Machine-learned estimates follow: all values approximate what the named method would give, and none is a calculation or measurement. Some random noise has been added.

Within the ML-predicted HSE06 hybrid DFT approximation, the binding energy (positive if they attract) (between neutral defects) for In on Si's site next to Nb on Si's site in diamond cubic Si (Fd-3m) takes the value 1.9 eV.
Density functional theory with ML-predicted HSE06 hybrid DFT puts the total cluster binding energy for a vacancy decorated with one Sn and one Ge on adjacent substitutional sites in diamond cubic Si (remark: all defects neutral) at about 2.10 eV.
[ML-predicted HSE06 hybrid DFT] The binding energy (positive if they attract) (between neutral defects) for the S–Sb complex (S_i–Sb_O) in C-type yttrium(III) oxide is about 1.8 eV.
With exchange and correlation described by ML-predicted r2SCAN meta-GGA, the interface segregation energy for the In-on-Si substitution placed at the a-Zr0.6Tm0.4O1.54N0.17-on-Si(100) interface (remark: an idealized interface; a learned potential made the glass) is -0.8 eV.
The ML-predicted r2SCAN meta-GGA result for the dopant segregation energy (positive if the dopant prefers the semiconductor interior to every interface site) of substitutional Bi on the Si site at the Zr5Ge3/Si(111) interface (remark: an idealized interface) is -1.3 eV.
We consider Bi on N's site next to Cd on Ga's site in wurtzite GaN (P63mc), for which the ML-predicted HSE06 hybrid DFT E_bind for neutral pair from neutral constituents (positive = bound) is 1.49 eV.
Question: For interstitial Ru at the Ge(111) face beneath a layer of Pt3Si (remark: an idealized interface), what is the dopant segregation energy (best interface site relative to the semiconductor interior, negative if the interface is preferred) in ML-predicted r2SCAN meta-GGA? Answer: -3.0 eV.
This section concerns the Zr–Zn complex (Zr_i–Zn_i) in cubic diamond (C), whose binding energy (positive if they attract) (between neutral defects) in ML-predicted HSE06 hybrid DFT is 5.12 eV.
Density functional theory with ML-predicted r²SCAN+rVV10 puts the separation energy per unit area (after relaxation, impurity kept on the side that minimizes the energy) for the NiAl(110)/MoSi2(001) interface after the addition of 6.5 atoms/nm² of C (remark: this method has passed no lab check, and failed one on pairs that react) at 2.7 J/m².
Next is substitutional C on the Si site in the interfacial region of Zr2Ag (relaxed from COD 1509570)/Si(100) (remark: an idealized interface), where ML-predicted r2SCAN meta-GGA puts the best-site segregation energy (interface minus semiconductor interior) at about -1.14 eV.
ML-predicted r²SCAN+rVV10 predicts the interfacial work of separation (both surfaces relaxed, impurity retained by the one that binds it more strongly) for Pd(001)/TaN-terminated tungsten carbide-structured TaN(10-11) with 11.1 atoms/nm² of Cr between film and substrate (remark: this method has passed no lab check, and failed one on pairs that react) to be 4.5 J/m².
The entry for an overlayer of Mo(110) on Pd-terminated PdCoO2(0001) with 13.1 atoms of Cl per square nanometre at the buried interface (remark: not checked against measurements) records the ML-predicted r2SCAN meta-GGA interfacial work of separation (both surfaces relaxed, impurity retained by the one that binds it more strongly) as 1.65 J/m².
ML-predicted r²SCAN+rVV10 puts the work of adhesion (energy per area to part the interface into relaxed surfaces, leaving the impurity where the energy is lower) for a film of Au(111) on Ta3N5(011) with 1.2e15 P atoms per square centimetre at the interface (remark: this method failed its lab check) at 1.3 J/m².
The entry for the Hf3Ge2/Ge(110) interface with an extra Ti atom between lattice sites (remark: an idealized interface) records the ML-predicted r2SCAN meta-GGA solute segregation energy (energy with the dopant at its preferred interface site less that with it in the semiconductor) as -2.85 eV.
ML-predicted HSE06 hybrid DFT puts the binding energy of the complex (positive means attraction) for neutral pair from neutral constituents for a pair made of C incorporated on the Ti sublattice and vanadium incorporated on the Sr sublattice in antiferrodistortive SrTiO3 at about 1.28 eV.
The entry for a single Zn interstitial at the SiGe(100) face beneath a layer of Ti3Rh5 (relaxed from COD 1523696) (remark: an idealized interface) records the ML-predicted r2SCAN meta-GGA dopant segregation energy (positive if the dopant prefers the semiconductor interior to every interface site) as -2.6 eV.
